formula & space group & system & method & remark & result \\
\hline
Br$_{18}$Li$_{4}$NpSnTl$_{3}$Y$_{2}$ & R3, #146 & - & ML-r2SCAN+U+rVV10 & - & hole mass 19.6 m_e \\
GeTe & I4122 & - & ML-r2SCAN and r2SCAN+rVV10 & - & static dielectric constant 64.1 \\
Ca$_{3}$Mo$_{2}$O$_{18}$Zn$_{9}$ & P2$_{1}$2$_{1}$2, #18 & - & ML-PBEsol+U & - & electronic permittivity 4.60 \\
interface between Ce(111) and tetragonal zirconia-structured HfO$_{2}$(001) & - & - & ML-r2SCAN+rVV10 & this method failed a lab check & work of separation 1.99 J/m² \\
a-HfO₂ with a crystalline Nb₃AuN₄ metal gate & - & - & ML-r²SCAN & a learned potential made the glass; this method failed a lab check & effective work function 4.20 eV \\
Zn0.1875Cd0.8125Te/Zn0.5Cd0.3125Mg0.1875Te on GaSb(001) & - & - & ML-HSE06 + spin-orbit coupling & this method failed a lab check & electron barrier from the first layer into the second 0.36 eV \\
RaSr2Cu2F10 & P2/m & - & ML-r²SCAN & without LO-TO splitting & highest zone-center phonon frequency 502 cm-1 \\
monolayer α-In$_{2}$Se$_{3}$ (tetrahedral In down) supported on Ta$_{2}$Se & - & - & ML-r2SCAN+rVV10 & - & unrelaxed work of separation 0.31 J/m² \\
Ca2PN3 & P2/c & - & ML-r²SCAN & - & electronic permittivity 4.65 \\
interface between NiAl(110) and BaSO$_{4}$(001) & - & - & ML-r2SCAN+rVV10 with HSE06 band edges & - & electron barrier 3.85 eV \\
amorphous B66Sc29Si5 oxynitride with 20% N & - & - & ML-r2SCAN+rVV10 & a learned potential made the glass & formation energy -2.55 eV/atom \\
Al in Ru at 400 K & - & - & ML-r²SCAN & - & free energy of segregation to grain boundaries -0.37 eV \\
HfO$_{6}$Pb$_{2}$Zr & Cm, #8 & - & ML-DD-r2SCANH with spin-orbit coupling & - & estimated band gap 4.02 eV \\
Bi$_{5}$Ca$_{2}$Ga$_{5}$O$_{18}$ & P1, #1 & - & ML-HSE & - & electronic permittivity 5.02 \\
YBi4Te7 & P-3m1 & - & ML-GGA-PBEsol & - & phonon-limited resistivity at 300 K 166 μΩ cm \\
GeK$_{2}$NiO$_{4}$ & Pc, #7 & - & ML-r2SCAN+U & without LO-TO splitting & highest zone-center phonon frequency 802 cm-1 \\
CrRuRh2 & Pmm2 & - & ML-r²SCAN & - & plasma frequency 4.92 eV \\
Fm-3m Ag(111) on R-3m NaYS2(10-14) & - & - & ML-r2SCAN+rVV10 with HSE06 band edges & this method failed a lab check & electron barrier 0.80 eV \\
Ga2GeO4I2 & P-1 & - & ML-r²SCAN & - & electronic permittivity 3.85 \\
Sr3NiO4 & R-3c & (0001) surface & ML-r2SCAN+rVV10 & - & ionization energy 3.68 eV \\
(10$\bar{1}$0) AuInLa surface & P$\bar{6}$2m, #189 & - & ML-RPBE & - & adsorption energy of S by RPBE -2.55 eV \\
Zn7Si6Mo2O25 & Cm & - & ML-r²SCAN & - & static dielectric constant 7.1 \\
Tl2SeI4 & I4/mmm & (101) surface & ML-r²SCAN & - & ionization energy 5.83 eV \\
TaNb2Zn & P4mm & (110) surface & ML-r²SCAN & - & surface energy 2.20 J/m2 \\
amorphous Hf64Ti14Zr11Sc11 oxide & - & - & ML-r2SCAN+rVV10 & a learned potential made the glass & Young's modulus 144 GPa \\
(201) AgPt$_{5}$ surface & C2/m, #12 & - & ML-r2SCAN+rVV10 & - & work function 5.42 eV \\
LaO$_{48}$Sc$_{7}$Sr$_{16}$V$_{8}$ & P$\bar{1}$, #2 & - & ML-r2SCAN+U & - & shear modulus 82 GPa \\
trigonal CaCd$_{2}$As$_{2}$(0001) grown on cubic CdTe(110) & - & - & ML-r2SCAN+rVV10 with HSE06 band edges & - & valence offset (film less substrate) 0.67 eV \\
SeTe$_{2}$Tm$_{2}$ & R$\bar{3}$m, #166 & - & ML-r2SCAN, quasi-harmonic to first order & - & mean linear thermal expansion at 300 K by r2SCAN 13.7 10⁻⁶/K \\
Rb2RaTa2O7 & I4/mmm & interstitial O & ML-r2SCAN with HSE06 band edges & further charges may be stable & transition level above valence band (0/-1) 2.23 eV \\
(001) Au$_{2}$GaLaZn surface & I$\bar{4}$m2, #119 & - & an ML model of the study of adsorption in HSE06 (starting from r2SCAN's structures) & - & adsorption energy of CO by HSE06 -0.86 eV \\
Cs$_{2}$Nd$_{3}$GeAsSe$_{6}$ & P2$_{1}$/c, monoclinic & - & ML-r2SCAN+rVV10 & - & mean lattice thermal conductivity with one isotope of each element at 300 K by the Boltzmann equation in r2SCAN 0.69 W/(m K) \\